Estimated by a model fitted to DFT

surrogate r²SCAN+rVV10 predicts that the cubic NdMg₂ (111)/tetragonal cobalt distannide (110) interface has an interfacial work of separation of 2.5 J/m2. surrogate r²SCAN+rVV10 gives Cmcm ZrGe2(010) on Im-3m Ra(110) an interfacial work of separation of 1.99 J/m2. surrogate r²SCAN+rVV10 predicts that the cubic copper disulfide (110)/tetragonal Pd₄Se (100) interface has an interfacial work of separation of 2.48 J/m2. surrogate r²SCAN+rVV10 predicts that Cmcm LaRh(010) on F-43m CdSe(110) (remark: this method failed a lab check: work of separation) has an interfacial work of separation of 1.31 J/m2. surrogate r²SCAN+rVV10 gives I4/mmm Th2N2Te(101) on P4mm BaTiO3(100) an interfacial work of separation of 2 J/m2. surrogate r²SCAN+rVV10 predicts that the hexagonal titanium diboride (101̄1)/cubic Ti₃InN (100) interface has an interfacial work of separation of 3.84 J/m2. surrogate r²SCAN+rVV10 gives the cubic ErMg (110)/cubic sodium chloride (100) interface (remark: this method failed a lab check: work of separation) an interfacial work of separation of 0.36 J/m2. surrogate r²SCAN+rVV10 predicts that the tetragonal Nb₃Si₂ (110)/tetragonal AlGaAs₂ (100) [zincblende (110)] interface (remark: this method failed a lab check: work of separation) has an interfacial work of separation of 2.72 J/m2. surrogate r²SCAN+rVV10 predicts that P42/nmc Nb4O5(101) on P-1 Bi4O7(010) (remark: this method failed a lab check: work of separation) has an interfacial work of separation of 3.37 J/m2. surrogate r²SCAN+rVV10 predicts that the orthorhombic Cs₂Se₃ (110)/orthorhombic RuGa₂ (001) interface has an interfacial work of separation of 0.9 J/m2. surrogate r²SCAN+rVV10 gives the cubic PdGa (110)/cubic SiC₂N₄ (110) interface (remark: this method failed a lab check: work of separation) an interfacial work of separation of 0.45 J/m2. surrogate r²SCAN+rVV10 predicts that F-43m GaP(111)B on Fm-3m Na2S(111) has an interfacial work of separation of 0.86 J/m2. surrogate r²SCAN+rVV10 predicts that the tetragonal Cu₂HgSiTe₄ (110)/cubic sodium selenide (110) interface has an interfacial work of separation of 0.74 J/m2. surrogate r²SCAN+rVV10 predicts that vanadium monoboride (101) (CrB structure) with a platinum (111) overlayer (remark: this method has passed no lab check, and failed one on pairs that react) has an interfacial work of separation of 4.55 J/m2. surrogate r²SCAN+rVV10 gives the rhombohedral diyttrium carbide (0001)/monoclinic molybdenum ditelluride (001) interface an interfacial work of separation of 2.28 J/m2. surrogate r²SCAN+rVV10 predicts that the cubic cobalt monosilicide (110)/cubic neodymium monoselenide (100) interface has an interfacial work of separation of 1.98 J/m2. surrogate r²SCAN+rVV10 predicts that the hexagonal copper scandium oxide (101̄0)/orthorhombic BaPdS₂ (110) interface has an interfacial work of separation of 0.47 J/m2. surrogate r²SCAN+rVV10 gives the rhombohedral copper aluminum oxide (011̄2)/rhombohedral molybdenum disulfide (0001) interface an interfacial work of separation of 0.48 J/m2. surrogate r²SCAN+rVV10 predicts that I4/mmm WSi2(101) on Pm-3m LuMg(100) has an interfacial work of separation of 3.47 J/m2. surrogate r²SCAN+rVV10 predicts that F-43m LiAlGe(110) on Fm-3m PbSe(100) has an interfacial work of separation of 0.72 J/m2. surrogate r²SCAN+rVV10 gives the trigonal barium antimonate (112̄0)/rhombohedral Ba₃P₂O₈ (0001) interface an interfacial work of separation of 0.54 J/m2. surrogate r²SCAN+rVV10 gives the monoclinic zirconium molybdate (201̄)/cubic aluminum phosphide (111)A interface an interfacial work of separation of 1.98 J/m2. surrogate r²SCAN+rVV10 gives I4/mmm Pt2Si(101) on P6322 BaAl2O4(0001) (remark: this method failed a lab check: work of separation) an interfacial work of separation of 1.22 J/m2. surrogate r²SCAN+rVV10 predicts that the cubic ZrRu (110)/cubic SrTl (110) interface has an interfacial work of separation of 2.16 J/m2. surrogate r²SCAN+rVV10 predicts that the orthorhombic cobalt digermanide (110)/cubic cadmium sulfide (110) interface (remark: this method failed a lab check: work of separation) has an interfacial work of separation of 1.25 J/m2. surrogate r²SCAN+rVV10 predicts that the hexagonal zirconium (101̄1)/cubic TmIn₃ (111) interface has an interfacial work of separation of 2.8 J/m2. surrogate r²SCAN+rVV10 predicts that Pnma Pt2Ge3(100) on P42/mnm ZnF2(100) (remark: this method failed a lab check: work of separation) has an interfacial work of separation of 0.59 J/m2. surrogate r²SCAN+rVV10 gives lithium chloride (110) (rock salt structure) with a beryllium (0001) overlayer (remark: this method failed a lab check: a work of adhesion's change between two substrates) an interfacial work of separation of 0.31 J/m2. surrogate r²SCAN+rVV10 predicts that Immm V3B4(001) on I4/m Ta4N5(001) has an interfacial work of separation of 5.89 J/m2. surrogate r²SCAN+rVV10 predicts that the cubic nickel (110)/tetragonal CuAu (101) interface has an interfacial work of separation of 3.35 J/m2. surrogate r²SCAN+rVV10 gives the cubic titanium nitride (100)/cubic TbMg (110) interface an interfacial work of separation of 1.89 J/m2. surrogate r²SCAN+rVV10 gives Ta-terminated tantalum diboride (0001) (aluminium diboride structure) with an iron (110) overlayer (remark: this method has passed no lab check, and failed one on pairs that react) an interfacial work of separation of 5.12 J/m2.